{"compound": "(0001) rhombohedral Ba₂N surface", "space_group": "R3̄m, #166", "method": "ML-r2SCAN+rVV10", "E_surf [J/m2]": 0.3}
{"compound": "CdIn16Sn7Se32", "space_group": "I-4", "system": "(101) surface", "method": "ML-DFT-PBEsol", "E_surf [J/m2]": 0.2}